* Ra<sub>4</sub>SrBi<sub>3</sub>O<sub>12</sub> (space group C2/m): ML-r²SCAN DOS(E<sub>F</sub>) 0.096 per eV per atom
* Al<sub>16</sub>VZn<sub>4</sub>In<sub>2</sub>Pd<sub>3</sub> (space group P4/mmm): ML-r²SCAN atomic volume 17.0 Å³ per atom